Neural-network predictions for known or invented materials.

ML-r2SCAN run on AsLaMoSi2Ti (space group No. 47) finished: reflectance (633 nm) = 48.6 %
ML-r2SCAN run on Br3Cl5CuNSc7 (space group No. 191) finished: reflectance (633 nm) = 35.6 %
ML-r2SCAN run on ordered GeGa0.5Al0.5 (space group No. 123) finished: reflectance (633 nm) = 76.9 %
ML-r2SCAN run on AgBaMgSr (space group No. 216) finished: reflectance (633 nm) = 39.7 %
ML-r2SCAN run on Ca2P7Pd6Ru4Zr3 (space group No. 51) finished: reflectance (633 nm) = 50.5 %
ML-r2SCAN run on AgPtSn2 (space group Amm2) finished: reflectance (633 nm) = 67.0 %
ML-r2SCAN run on Sc3GeN (space group Cmcm) finished: reflectance (633 nm) = 38.6 %
ML-r2SCAN run on Au4LaMgPd2 (space group No. 166) finished: reflectance (633 nm) = 62.4 %
ML-r2SCAN run on AlIn2Mn (space group No. 71) finished: reflectance (633 nm) = 66.2 %
ML-r2SCAN run on Al11Rh4 (space group No. 2) finished: reflectance (633 nm) = 49.7 %
ML-r2SCAN run on Hf3ZrAs3 (space group C2/m) finished: reflectance (633 nm) = 50.2 %
ML-r2SCAN run on Ru2Sc3Y (space group No. 12) finished: reflectance (633 nm) = 51.5 %
ML-r2SCAN run on Ag2Zn4Ga5 (space group C2/m) finished: reflectance (633 nm) = 80.6 %
ML-r2SCAN run on NiSnTa6 (space group No. 200) finished: reflectance (633 nm) = 63.9 %
ML-r2SCAN run on Ag5Ba2CuPdPt8 (space group No. 21) finished: reflectance (633 nm) = 56.8 %
ML-r2SCAN run on CaGa2IrMg2 (space group No. 51) finished: reflectance (633 nm) = 55.2 %